* In0.5625Al0.4375As0.4375P0.5625/Ga0.5625In0.4375P heterojunction, (001) orientation, at the in-plane lattice constant of Ge: ML-HSE06 + SOC (remark: this method failed a lab check) valence band offset ΔEv (positive if lower in the second layer) 0.08 eV
* K5Rb5Bi3As2Au5 [C2/m, no. 12]: ML-DFT (r2SCAN) B0 16.9 GPa
* Ca2ZrRe2N5 [R3m]: ML-DFT (r2SCAN) shear elastic modulus 121 GPa
* cadmium phosphorus triselenide (Cd2P2Se6) [R-3, no. 148]: ML-r2SCAN+rVV10 (remark: without LO-TO splitting) maximum zone-center phonon frequency (no LO-TO splitting) 473 cm⁻¹
* amorphous In27Te73: ML-r2SCAN+rVV10 (remark: a learned potential made the glass) energy of formation -0.18 eV per atom
* ordered V3Ge0.5Si0.5 [Pm-3, no. 200]: ML-DFT (r2SCAN) shear elastic modulus 78 GPa
* Co34Fe48B15Sc3 metallic glass: ML-DFT (r2SCAN) (remark: a learned potential made the glass) energy of formation 0.02 eV per atom
* Th3PuN6 [P-1, no. 2]: ML-DFT (r2SCAN) r2SCAN electronic dielectric constant 9.0
* Al0.3125In0.6875P/MgSe0.75S0.25 heterojunction, (001) orientation, at the in-plane lattice constant of AlP0.8125Sb0.1875: ML-HSE06 + SOC (remark: this method failed a lab check) valence band offset ΔEv (positive if lower in the second layer) 1.30 eV
* Y2MgSnO6 [R3], at 300 K: ML-DFT (r2SCAN) isotopically pure κph 7.8 W/m-K
* AlSb0.5As0.5/AlP heterojunction, (110) orientation, at the in-plane lattice constant of GaP: ML-HSE06 + SOC (remark: this method failed a lab check) valence band offset ΔEv (positive if lower in the second layer) 1.50 eV
* β-Ga1.75In0.25O3/β-Al1.25In0.25Ga0.5O3 heterojunction, (010) orientation, at the in-plane lattice constant of β-Ga2O3: an ML model of a dielectric-dependent hybrid + SOC (remark: this method failed a lab check) conduction band offset ΔEc (positive if lower in the first layer) 0.98 eV